Task: estimate the ML-r2SCAN+SOC result for Bi2MnInO6 [P1].
Answer: spin splitting ΔCB 55.3 meV

Task: estimate the ML-r2SCAN+SOC result for Na2ZnSi2S6 [P1].
Answer: spin splitting ΔCB 0.0 meV

Task: estimate the ML-r2SCAN+SOC result for CaAlTlHgTe6 [C2/m].
Answer: spin splitting ΔCB 0.0 meV

Q: What does ML-r2SCAN+SOC give for In3IrH6 [P-3]?
A: The spin splitting ΔCB is 0.0 meV.